Machine-learning estimates for materials that may not exist (not simulated directly).

Calculations on Sc14TiZn4In2Ga2 (R-3m) with ML-DFT-r2SCAN yield a bulk elastic modulus of 74 GPa.
Calculations on HoCd$_{2}$ (P6/mmm) with ML-DFT-r2SCAN yield a bulk elastic modulus of 65 GPa.